All values below are estimates from a machine-learned model of what the named method would give, not calculations or measurements. Some random noise has been added.

Method: ML-estimated HSE06; property: neutral-pair binding energy; structure: the Nb interstitial as a nearest neighbour of a single Hf interstitial in WSe2 (P63/mmc); value: 0.9 eV.
With exchange and correlation described by ML-estimated HSE06, the neutral complex binding energy for a complex of Ta occupying one Zr site and the Zr vacancy at nearest-neighbour separation in monoclinic ZrO2 is 3.65 eV.
With ML-estimated r2SCAN, the film-substrate work of separation (including relaxation, with the impurity remaining on the surface where it is more stable) for Cu(111) on NaTaO3(010) (orthorhombic perovskite structure) with 13.4 atoms/nm² of C where the two meet (remark: not checked against measurements) is 0.3 J/m2.
Result for orthorhombic Si2N2O containing Hf at an interstitial site and the O interstitial as nearest neighbours, ML-estimated HSE06 level, pair binding energy (neutral charge states, negative if unbound): 6.1 eV.
The predicted defect-defect binding energy for a single B vacancy paired with the Si-on-As substitution at nearest-neighbour distance in BAs (F-43m) (remark: all defects neutral), using ML-estimated HSE06, is 0.9 eV.
For a system consisting of the Zn interstitial at the plane of contact between Er and Si(001) (remark: an idealized interface), the ML-estimated r2SCAN dopant segregation energy (positive if the dopant prefers the semiconductor interior to every interface site) is -2.97 eV.
Next is interstitial Co sitting between the ZrN (rock salt) film and the Ge(001) surface (remark: an idealized interface), where ML-estimated r2SCAN puts the segregation energy (negative when the best interface site is more stable than a site inside the semiconductor) at about -2.29 eV.
For the segregation energy per dopant atom for Mg at a site normally held by Si at the interface that Si(001) forms with HfN (remark: an idealized interface), the ML-estimated r2SCAN value is -3.05 eV.
The ML-estimated r2SCAN value of the segregation energy (dopant energy at the best interface site minus that inside the semiconductor) for the RhSi/SiGe(001) interface with Se at a site normally held by Si (remark: an idealized interface) is about -1.16 eV.
For the attachment energy (one extra neutral interstitial joining a neutral cluster, positive if bound) of a vacant site bordered by two In in substitutional positions in silicon with an interstitial Mo atom attached, ML-estimated HSE06 yields 2.05 eV.
At the ML-estimated r2SCAN level, the best-site segregation energy for an extra Mn atom between lattice sites at the SiGe(001) face beneath a layer of amorphous Ti0.8B0.2O1.63N0.18 (remark: an idealized interface; a learned potential made the glass) is -0.3 eV.
Going by ML-estimated r2SCAN+rVV10, the relaxed separation energy per unit area for Al-ended 211 MAX-type V2AlC(0001) covered first with 4.6 atoms of H per square nanometre and then with TiN(001) (remark: this method has passed no lab check, and failed one on pairs that react) should be about 1.27 J/m².
The incremental binding energy (separate cluster and interstitial minus the combined complex, all neutral) for the complex formed when a single Ag interstitial joins a complex of one vacancy and three Te on adjoining lattice sites in silicon, according to ML-estimated HSE06, is 2.3 eV.
The ML-estimated HSE06 result for the pair dissociation energy (energy needed to split the neutral pair into isolated neutral defects) of the Nb_i defect adjacent to a single Sr atom replacing W in bulk 2H-WSe2 is 2.47 eV.
For the trapping energy (energy released when the neutral cluster binds one more neutral interstitial) of the Nb interstitial held at the Al3V cluster in Si, ML-estimated HSE06 yields 2.03 eV.
ML-estimated r2SCAN interfacial dopant segregation energy for the Bi-on-Si substitution in the interfacial region of OsO2/SiGe(001) (remark: an idealized interface): about -1.2 eV.
The ML-estimated HSE06 result for the pair stabilization energy (energy saved by combining two neutral defects into a neutral complex) of a pair of adjacent defects in rutile GeO2 comprising a single Pd interstitial and the As-on-O substitution is about 3.2 eV.
Q: What is the ML-estimated r2SCAN+rVV10 relaxed separation energy per unit area for an interface holding F at an areal density of 8.0 nm^-2 between Cu(111) and NiGe(210) (MnP structure) (remark: this method has passed no lab check, and failed one on pairs that react)? A: 1.5 J/m2.
